formula  symmetry  functional  result
Sc<sub>2</sub>Fe<sub>2</sub>GeSiB  Cm  ML-r2SCAN meta-GGA  solar absorptivity of the opaque material 49.0 %
EuP5O14  P2_1/c, no. 14  ML-r2SCAN meta-GGA  largest local moment 5.9 Bohr magnetons